| compound | functional | remark | formation energy [eV/atom] |
|---|---|---|---|
| a-(ZnO)₀.₅₉₂(In₂O₃)₀.₂₂₅(Ga₂O₃)₀.₁₈₃ | ML-r2SCAN+rVV10 | a learned potential made the glass | -1.75 |